Estimates from a network trained on simulations for real and hypothetical materials (not first-principles results)

When a (010)-oriented surface of KBeNbO4 [Pna21] is calculated with ML-r²SCAN, the γ_surf is 0.47 J m⁻².

We ran ML-r²SCAN+rVV10 with HSE06 band edges on Nb2O5(111) (B-type pentoxide structure) covered by Sc(0001) and found that its electron Schottky barrier is 0.30 eV.